Surrogate-model predictions

Calculations on a vacancy on the Hf sublattice adjacent to a single N interstitial in polar orthorhombic HfO2 with surrogate HSE06 yield a binding energy (positive if they attract) (Fermi level at mid-gap) of 1.86 eV.
With ML-estimated HSE06, we obtain for a nearest-neighbor pair of a Ni_i interstitial and Sn replacing a Ga atom in zinc-blende GaAs [F-43m] a binding energy (positive if they attract) (Fermi level at the conduction band's bottom) of 0.04 eV.
Calculations on a complex of As substituting for Mo and the N-on-S substitution at nearest-neighbour separation in 2H-MoS2 [P63/mmc] with ML-estimated HSE06 yield a fixed-charge binding energy (q = 0) of 0.69 eV.
Calculations on B on Si's site next to interstitial vanadium (V, which isn't a vacancy) in diamond cubic Si [Fd-3m] with ML-HSE yield a binding energy (positive if they attract) (between neutral defects) of 1.54 eV.
Calculations on a cadmium-for-zirconium substitution complexed with a vanadium interstitial defect in monoclinic ZrO₂ [P2₁/c, No. 14] with estimated HSE06 yield a pairing energy (positive means attraction) for (Cd_Zr-vanadiumᵢ)[3-] formed from Cd_Zr[2-] + vanadiumᵢ[-] of 0.16 eV.
With ML-HSE06, we obtain for an extra F atom between lattice sites in the first coordination shell of Sn occupying one Ga site in wurtzite GaN a binding energy for Sn_Ga(+1) + F_i(-1) → Sn_Ga–F_i(0) of 0.62 eV.
With surrogate HSE06, we obtain for Nb at a Si site paired with an O atom at an interstitial site in α-quartz SiO2 a binding energy (positive if they attract) (Nb_Si(+1) + O_i(-2) → Nb_Si–O_i(-1)) of 4.07 eV.
With ML-HSE06, we obtain for Al on the C site paired with N replacing a Si atom in 4H-SiC an equilibrium binding energy at the valence band's top of 1.58 eV.
Calculations on a complex of a Ge_Zn substitution and a V_Zn vacancy in cubic ZnS with estimated HSE06 yield a binding energy of the -2 complex of 0.28 eV.
Calculations on F on Ca's site next to interstitial Ni in CaF2 [Fm-3m] with ML-predicted HSE06 yield an energy released by the reaction F_Ca(+1) + Ni_i(+1) → F_Ca–Ni_i(+2) of 1.26 eV.
Calculations on the W_Si-V_O pair in orthorhombic Si2N2O with surrogate HSE06 yield a fixed-charge binding energy for W_Si(0) + v_O(0) → W_Si–v_O(0) of 1.51 eV.
Calculations on C substituting for N as a nearest neighbour of a single F interstitial in hexagonal BN with surrogate HSE06 yield a binding energy with the Fermi level at the valence band's top of 1.83 eV.
With ML-HSE06, we obtain for the Al_C-Li_C complex in diamond (C) a Fermi-level-dependent binding energy at the conduction band's bottom of -1.38 eV.
Calculations on Si on O's site next to interstitial Mn in wurtzite ZnO [P63mc] with ML-HSE06 yield a binding energy (attraction positive) for Si_O(0) + Mn_i(+1) → Si_O–Mn_i(+1) of 1.01 eV.
Calculations on the Ga_Zr-P_Zr pair in Hf0.5Zr0.5O2 in hafnia's polar orthorhombic form, with Hf and Zr in alternate (001) planes with ML-predicted HSE06 yield a binding energy for Ga_Zr(-1) + P_Zr(-1) → Ga_Zr–P_Zr(-2) of 0.25 eV.
Calculations on the C_O-P_O complex in argutite (GeO2) with estimated HSE06 yield a pair binding energy for a Fermi level at mid-gap of 2.93 eV.
Calculations on an interstitial Co atom with an extra N atom between lattice sites as its nearest neighbour in wurtzite BeO with ML-predicted HSE06 yield a fixed-charge binding energy (q = +3) of -0.98 eV.
Calculations on a F atom occupying an O site paired with a Hf_Sr substitution in tetragonal SrTiO3 [I4/mcm] with estimated HSE06 yield a binding energy of the +2 complex of -0.13 eV.
Calculations on Cl on the S sublattice and an interstitial Be atom side by side in 2H-WS2 [P63/mmc] with ML-estimated HSE06 yield a binding energy of the neutral pair of 0.4 eV.
With ML-HSE06, we obtain for Sr on the In sublattice as a nearest neighbour of a single Se atom replacing P in ZB InP a binding energy of the complex formed via Se_P(+1) + Sr_In(-1) → Se_P–Sr_In(0) of 0.54 eV.
Calculations on the In_Ga-Cr_i pair in zinc-blende GaP with estimated HSE06 yield a complex binding energy, In_Ga(0) + Cr_i(+2) → In_Ga–Cr_i(+2) of 0.08 eV.
With estimated HSE06, we obtain for the Ag-on-Zn substitution directly beside a single In atom replacing Zn in zinc-blende ZnSe a binding energy of the pair in charge state +1 of 0.12 eV.
With ML-predicted HSE06, we obtain for the nearest-neighbour pair of Nb on the W sublattice and a single Nb atom replacing W in 2H-WSe2 [P63/mmc] a binding energy of the pair in charge state -2 of -0.55 eV.
With surrogate HSE06, we obtain for an interstitial Fe atom in the first coordination shell of Na at an interstitial site in hexagonal La2O3 a binding energy (positive if they attract) (Fermi level at the conduction band's bottom) of 0.2 eV.
Calculations on a vacancy left by a missing Mg atom directly beside the K-on-Mg substitution in rock-salt MgO with surrogate HSE06 yield a binding energy (positive if they attract) (K_Mg(-1) + v_Mg(-1) → K_Mg–v_Mg(-2)) of 0.86 eV.
Calculations on strontium replacing an aluminum atom beside substitutional lutetium on the aluminum sublattice in α-Al2O3 [R-3c] with ML-estimated HSE06 yield a binding energy (positive if they attract) (Lu_Al(+1) + Sr_Al(+1) → Lu_Al–Sr_Al(+2)) of 0.29 eV.
With estimated HSE06, we obtain for the nearest-neighbour pair of the Se_O substitutional defect and a single H interstitial in beta-Ga2O3 [C2/m] a stabilization energy of the pair in Se_O(+4) + H_i(+1) → Se_O–H_i(+5) of -0.98 eV.
With ML-HSE06, we obtain for substitutional Nb on the Cd site as a nearest neighbour of one Cu atom in an interstitial position in cubic CdTe an association energy for Nb_Cd(+1) + Cu_i(+1) → Nb_Cd–Cu_i(+2) of -0.16 eV.
Calculations on the K_i-K_i pair in bixbyite In2O3 [Ia-3] with ML-estimated HSE06 yield a binding energy with the Fermi level at the host's own trapped hole's level of -0.24 eV.
Calculations on N on Ge's site next to interstitial Li in diamond-cubic Ge [Fd-3m] with estimated HSE06 yield a neutral binding energy of 1.35 eV.
Calculations on an interstitial Be atom immediately neighbouring Hf on the Al sublattice in zinc-blende AlAs with estimated HSE06 yield a binding energy for all-neutral constituents of 0.5 eV.
Calculations on a single Ge atom replacing La and one Zn atom in place of a host La atom side by side in rhombohedral LaAlO3 [R-3c] with ML-estimated HSE06 yield a binding energy for Ge_La(+1) + Zn_La(0) → Ge_La–Zn_La(+1) of 0.47 eV.